Output of a DFT surrogate (not first-principles results)

crystal	theory	remark	electron Schottky barrier [eV]
Ir (110)/monolayer GaSe junction	ML-r2SCAN+rVV10 with HSE06 band edges	this method failed a lab check	0.99
monolayer SnO on TaS2	ML-r2SCAN+rVV10 with HSE06 band edges	this method failed a lab check	3.28
Ag (100)/monolayer WSe$_2$ junction	ML-r2SCAN+rVV10 with HSE06 band edges	this method failed a lab check	0.59
W (110)/monolayer ZrSe$_3$ junction	ML-r2SCAN+rVV10 with HSE06 band edges	this method failed a lab check	0.09
Ni (100)/monolayer HfS$_2$ junction	ML-r2SCAN+rVV10 with HSE06 band edges	this method failed a lab check	0.43
monolayer WSe2 on Au(100)	ML-r2SCAN+rVV10 with HSE06 band edges	this method failed a lab check	0.93
Zn (0001)/monolayer Sb$_2$Te$_3$ junction	ML-r2SCAN+rVV10 with HSE06 band edges	this method failed a lab check	-0.18
In (001)/monolayer PbI$_2$ junction	ML-r2SCAN+rVV10 with HSE06 band edges	this method failed a lab check	-0.20